These calculated values have been blurred a little, so none is exact

HZO (HfZrO4) (Pc), oxygen-site nitrogen next to oxygen-site nitrogen (N(O)–N(O)), ordered alloy structure / approximate HSE06 / Eb (N(O) (q = -1) + N(O) (q = -1) → (N(O)–N(O)) (q = -2), positive = bound): -0.38 eV
monoclinic HfO2 (P21/c), S on O's site next to a vacancy of O / approximate HSE06 (remark: S_O–v_O(+8) is lower with its parts further apart; S_O–v_O(+8) has rearranged away from the named sites; S_O–v_O(+8) may not be converged; the host may rearrange around S_O–v_O(+8); the host may rearrange around S_O(+6); S_O(+6) may not be converged; a level of S_O–v_O may be missing) / Eb (S(O) (q = +6) + V(O) (q = +2) → (S(O)–V(O)) (q = +8), positive = bound): -1.66 eV
4H-SiC (P63mc), Be on Si's site next to Sc on Si's site / approximate HSE06 (remark: Be_Si–Sc_Si can rearrange into a lower defect) / Eb (neutral defects, positive = bound): 0.52 eV
alpha-quartz SiO2 (P3221), As on Si's site next to interstitial O / approximate HSE06 / Eb (As(Si) (q = 0) + O(i) (q = -1) → (As(Si)–O(i)) (q = -1), positive = bound): 3.21 eV
beta-Ga2O3 (C2/m), In on Ga's site next to Si on Ga's site / approximate HSE06 / Eb (neutral defects, positive = bound): 0.47 eV
c-boron nitride, boron-site magnesium next to nitrogen-site carbon (Mg(B)–C(N)) / approximate HSE06 / Eb (C(N) (q = 0) + Mg(B) (q = -1) → (C(N)–Mg(B)) (q = -1), positive = bound): 0.28 eV
bixbyite indium(III) oxide (Ia-3), vacancy on the indium sublattice next to indium-site zirconium (V(In)–Zr(In)) / approximate HSE06 / Eb (Zr(In) (q = +1) + V(In) (q = -3) → (Zr(In)–V(In)) (q = -2), positive = bound): 1.65 eV
wurtzite GaN (P63mc), vacancy of Ga next to interstitial F / approximate HSE06 (remark: v_Ga–F_i(0) can rearrange into a lower defect; v_Ga–F_i can rearrange into a lower defect; F_i can rearrange into a lower defect) / Eb (V(Ga) (q = +1) + F(i) (q = -1) → (V(Ga)–F(i)) (q = 0), positive = bound): 2.8 eV